Estimated by a model fitted to DFT

[ML-estimated r2SCAN+rVV10] Li2CN2 (101) (I4/mmm)/Si2N2O (110) (Cmc2_1): W_sep = 1.79 J m⁻²
[ML-estimated r2SCAN+rVV10] HoMg (100) (Pm-3m)/BN (110) (F-43m) (remark: this method failed a lab check: work of separation): W_sep = 2.28 J m⁻²
[ML-estimated r2SCAN+rVV10] InN (11-20) (P6_3mc)/RuP2 (101) (Pnnm): W_sep = 2.92 J m⁻²
[ML-estimated r2SCAN+rVV10] Fd-3m LaNi2(110) on Fm-3m CoSi2(110): W_sep = 3.59 J m⁻²
[ML-estimated r2SCAN+rVV10] Bi12GeO20 (100) (I23)/SnTe (100) (Fm-3m): W_sep = 0.62 J m⁻²
[ML-estimated r2SCAN+rVV10] AgLaOS (001) (P4/nmm)/YCuS2 (100) (Pnma): W_sep = 0.98 J m⁻²
[ML-estimated r2SCAN+rVV10] BaSnF6 (01-12) (R-3)/TbN (100) (Fm-3m): W_sep = 1.13 J m⁻²
[ML-estimated r2SCAN+rVV10] Pd3Sn (111) (Pm-3m)/LiH (100) (Fm-3m) (remark: this method failed a lab check: work of separation): W_sep = 0.99 J m⁻²
[ML-estimated r2SCAN+rVV10] ZrRh3 (100) (Pm-3m)/ZnSnP2 (110) (I-42d) (remark: this method failed a lab check: work of separation): W_sep = 3.74 J m⁻²
[ML-estimated r2SCAN+rVV10] Ni (111) (Fm-3m)/Ag (111) (Fm-3m): W_sep = 2.76 J m⁻²
[ML-estimated r2SCAN+rVV10] CuS2 (100) (Pa-3)/Sr3Ti2O7 (001) (I4/mmm) (remark: this method failed a lab check: work of separation): W_sep = 0.57 J m⁻²
[ML-estimated r2SCAN+rVV10] Ge (110) (Fd-3m)/Si (111) (Fd-3m): W_sep = 2.33 J m⁻²
[ML-estimated r2SCAN+rVV10] ScNi2 (110) (Fd-3m)/LuN (100) (Fm-3m) (remark: this method failed a lab check: work of separation): W_sep = 2.76 J m⁻²
[ML-estimated r2SCAN+rVV10] NbSi2 (0001) (P6_222)/InSb (111)A (F-43m) (remark: this method failed a lab check: work of separation): W_sep = 1.63 J m⁻²
[ML-estimated r2SCAN+rVV10] V (100) (Im-3m)/ThRh3 (111) (Pm-3m): W_sep = 4.32 J m⁻²
[ML-estimated r2SCAN+rVV10] R-3m KHoS2(10-14) on P-3m1 CaMg2As2(10-11): W_sep = 0.79 J m⁻²